formula; symmetry; functional; remark; result
Eu₃AuO₆; No. 2; ML-r2SCAN; -; bulk modulus B0 133 GPa
bilayer of Ca₂SI₂; -; ML-r²SCAN+rVV10; this method failed a lab check; work of adhesion (Wad) 0.194 J/m^2